Crystal, Symmetry, Case, Method, Result
gold, Fm-3m, isolated Sr solute atom, ML-r²SCAN, E_sol relative to the pure solute element -1.39 eV
BrPTe2Zn4 (103), I-42m, -, ML-r²SCAN, E_surf 0.41 J/m²